Rough figures, taken from calculations and perturbed at random

1. monoclinic HfO2 (P21/c), W on Hf's site next to interstitial O: approximate HSE06 binding energy (positive if they attract) (between neutral defects) 2.93 eV
2. α-Al2O3 (R-3c), nearest-neighbour pair of Ca at a site normally held by Al and Zr on the Al sublattice: approximate HSE06 transition level above valence band (+1/0) 0.29 eV
3. wurtzite GaN, first-neighbour pair formed by B on the Ga sublattice and the B_Ga substitutional defect: approximate HSE06 transition level for +1/0 relative to the VBM 1.08 eV
4. β-Si3N4, single Mg atom replacing Si as a nearest neighbour of a vacant N site: approximate HSE06 +1/-1 thermodynamic level below the CBM 4.46 eV